Properties predicted by machine learning

Compound  Symmetry  Case  Method  Remark  Result
NiZn5(1 0 0) surface  Immm  -  ML-r2SCAN  -  vacuum work function 4.50 eV
Pb4Zr3TiO12  I4mm  interstitial Be  an ML model of the study of a defect (r2SCAN, against HSE06's band edges, with one trapped carrier's self-interaction removed)  further charges may be stable  E_f(defect) at EF = (EV + EC)/2 for the most favorable chemical potentials 0.43 eV
crystalline ZrW electrode on amorphous HfO2  -  -  ML-r2SCAN  a learned potential made the glass; this method failed a lab check  effective work function 3.61 eV
TlZnAsSe3  Pmn21  -  ML-r2SCAN+rVV10  -  shear modulus 12.3 GPa
Y2Ni5Zn5  Pca21  -  ML-r2SCAN  -  compression modulus 121 GPa
AlWO3  R-3  -  ML-r2SCAN+U  -  predicted band gap 3.21 eV
Zn3ZrS5  Pmma  temperature: 300  ML-r2SCAN  -  isotope-pure κph at T = 300 K, averaged over directions (BTE, r2SCAN) 4.6 W m-1 K-1
TaN(11-20) (P-6m2) on hexagonal SrAgP(10-10)  -  -  ML-r2SCAN+rVV10 with HSE06 band edges  this method failed a lab check  electron barrier height 0.86 eV
GeSi29N40  P1  (100) surface  ML-r2SCAN  -  surface energy per unit area 2.53 J/m²
BL NaV2S4  -  -  ML-r2SCAN+rVV10  this method failed a lab check  work of adhesion 0.371 J/m²
Si2TeW2SeS6  C2/m  neutral vacancy on the selenium sublattice, Se-rich  ML-r2SCAN+rVV10  -  E_form 2.65 eV
hexagonal PbI2(0001)/orthorhombic RuSb2(010) interface  -  -  ML-r2SCAN+rVV10 with HSE06 band edges  -  band offset VBM(PbI2) − VBM(RuSb2) -1.37 eV
Li2CaPbBr6Cl4  Pnma  -  ML-HSE06  -  predicted band gap 1.67 eV
fcc Ni(111) on rhombohedral Ba3W2O9(01-12)  -  -  ML-r2SCAN+rVV10 with HSE06 band edges  this method failed a lab check  electron barrier height 1.27 eV
BaSr2WN4  Pmn21  -  ML-r2SCAN  -  hole effective mass mh* 2.36 m_0
Pm-3m RuAl(110) on Pmc21 AlGaN2(010) [wurtzite (10-10)], fit 2  -  -  ML-r2SCAN+rVV10  this method failed a lab check  interfacial work of separation 2.52 J/m²